Machine-learning estimates, not calculations

| formula | method | remark | W_sep [J m⁻²] |
|---|---|---|---|
| P-4m2 AlInP2(100) [zincblende (110)] on R-3 CaSnO3(10-14) | surrogate r²SCAN+rVV10 | - | 1.9 |
| K(110) on CoSi2(110) (fluorite structure) | surrogate r²SCAN+rVV10 | this method has passed no lab check, and failed one on pairs that react | 1.3 |